Q: What does ML-r²SCAN+rVV10 give for SrF2(111) (Fm-3m) grown on HfO2(210) (Pca21) (remark: this method failed a lab check)?
A: The work of separation W_sep is 1.25 J/m^2.

Task: estimate the ML-r²SCAN+rVV10 result for La2O3(0001) (P-3m1) grown on Ru2Si(010) (Pnma) (remark: this method failed a lab check).
Answer: work of separation W_sep 1.62 J/m^2

Task: estimate the ML-r²SCAN+rVV10 result for Amm2 BaTiO3(010) on I4mm BaSrTi2O6(100) [perovskite (110)], fit 2 (remark: this method failed a lab check).
Answer: work of separation W_sep 2.97 J/m^2

Q: What does ML-r²SCAN+rVV10 give for PdSi(011) (Pnma) grown on LaNi2(110) (Fd-3m) (remark: this method failed a lab check)?
A: The work of separation W_sep is 3.24 J/m^2.

Q: What does ML-r²SCAN+rVV10 give for Fd-3m TiW(100) [bcc (100)] on Fm-3m Cu(100), fit 4 (remark: this method failed a lab check)?
A: The work of separation W_sep is 3.58 J/m^2.

Q: What does ML-r²SCAN+rVV10 give for Bi12GeO20(110) (I23) grown on W2C(010) (Pbcn) (remark: this method failed a lab check)?
A: The work of separation W_sep is 2.85 J/m^2.

Q: What does ML-r²SCAN+rVV10 give for Ia-3 Mg3P2(100) on R-3m GeSb2Te4(0001) (remark: this method failed a lab check)?
A: The work of separation W_sep is 0.41 J/m^2.

Task: estimate the ML-r²SCAN+rVV10 result for CuAl(11-2) (C2/m) grown on ZnAl2S4(110) (Fd-3m) (remark: this method failed a lab check).
Answer: work of separation W_sep 1.05 J/m^2